Surrogate-model predictions for materials that may not exist

When the (130) surface plane of W3Al2GeSi3 [C2] is calculated with ML-r2SCAN, the surface energy is 2.20 J/m2. We ran ML-r2SCAN+U on YCoS3 [R-3c] (remark: without LO-TO splitting) and found that its highest zone-center phonon is 381 cm-1. We ran ML-r2SCAN on Sn4Ge2Ru9 [Pnma] and found that its predicted band gap is 0.00 eV. We ran ML-r2SCAN, quasi-harmonic to first order on ordered Hf0.25Ti0.75As [P-3m1] and found that its mean linear thermal expansion at 300 K by r2SCAN is 9.5 10⁻⁶/K.